Source of all values: a machine-learned model estimating the named method's output, not calculations or measurements. Some random noise has been added.

The ML-predicted r2SCAN+rVV10 value of the work of separation for bixbyite-type Sc2O3(110) coated with Ag(001), with F impurities at 1.1e15 cm⁻² at the boundary (remark: this method failed a lab check: a work of adhesion's change between two substrates) is about 1.5 J/m².
For the Al(001)/HfC(110) (rock salt structure) interface with S at 1 monolayer coverage (remark: not checked against measurements), the ML-predicted r2SCAN relaxed adhesion energy (work per area to split the interface, minimized over which surface keeps the impurity) is 1.2 J/m2.
Within ML-predicted r2SCAN, the film-substrate work of separation (including relaxation, with the impurity remaining on the surface where it is more stable) for the RuAl(110)-on-ReB2(11-20) (rhenium diboride structure) interface carrying O at a coverage of 0.42 ML (remark: not checked against measurements) comes to 2.7 J/m2.
Within the ML-predicted r2SCAN+rVV10 approximation, the relaxed interfacial work of separation for an overlayer of Ag(111) on C40-type VSi2(11-21) with 7.6e14 atoms/cm² of Cl at the buried interface (remark: this method has passed no lab check, and failed one on pairs that react) takes the value 0.9 J/m².
Density functional theory with ML-predicted r2SCAN+rVV10 puts the interfacial work of separation (both surfaces relaxed, impurity retained by the one that binds it more strongly) for Ag(111) on Sr-ended orthorhombic perovskite-type SrHfO3(010) with an amount of B equivalent to 0.43 ML where the two meet (remark: this method failed a lab check: a work of adhesion's change between two substrates) at 1.6 J/m2.
The ML-predicted r2SCAN+rVV10 value of the interfacial work of separation (both surfaces relaxed, impurity retained by the one that binds it more strongly) for the Sc(0001)/TaN-ended ε-TaN-type TaN(0001) interface with 0.86 ML of B (remark: this method has passed no lab check, and failed one on pairs that react) is 2.9 J/m2.
Within ML-predicted r2SCAN+rVV10, the relaxed work of separation for Pb(001) bonded to RuSi(110) (caesium chloride structure) with 2.8 Cr atoms per square nanometre in between (remark: this method has passed no lab check, and failed one on pairs that react) comes to about 1.72 J/m2.
The ML-predicted r2SCAN result for the work of separation (relaxed, with the impurity staying on whichever surface gives the lower energy) of Re(0001) deposited over Si at 8.3 atoms per nm² on MnP-type PdSi(011) (remark: not checked against measurements) is 2.2 J/m².
We consider Ti-ended 211 MAX-type Ti2AlN(0001) covered first with 9.3e14 P atoms per square centimetre and then with Ir(111) (remark: not checked against measurements), for which the ML-predicted r2SCAN interfacial work of separation is 2.5 J/m².
For the work of separation (relaxed, with the impurity staying on whichever surface gives the lower energy) for the Ru(0001)/IrSi(011) (MnP structure) interface with 7.0e14 H atoms per square centimetre (remark: not checked against measurements), the ML-predicted r2SCAN value is 2.41 J/m2.
Evaluating the relaxed work of separation (impurity left on the energetically preferred surface) for Mo(110) on CrB-type NbB(111) with N at an areal density of 2.9 nm^-2 between them (remark: not checked against measurements) with ML-predicted r2SCAN gives 4.01 J/m2.
Here the work of separation after relaxation for Sn(100) deposited over Zr at 14.1 atoms per nm² on Fe2P-type Pd2Si(11-21) (remark: not checked against measurements) is given by ML-predicted r2SCAN as 2.8 J/m2.
Estimated relaxed work of adhesion for Rh(001) bonded to bixbyite-type Sc2O3(110) with 7.3 S atoms per square nanometre in between (remark: this method failed a lab check: a work of adhesion's change between two substrates) (ML-predicted r2SCAN+rVV10): about 0.84 J/m2.
Within ML-predicted r2SCAN, the work of adhesion (energy per area to part the interface into relaxed surfaces, leaving the impurity where the energy is lower) for Mo(110) deposited over 0.25 ML of H on rhombohedral perovskite-type LaAlO3(10-10) (remark: not checked against measurements) comes to 1.1 J/m2.
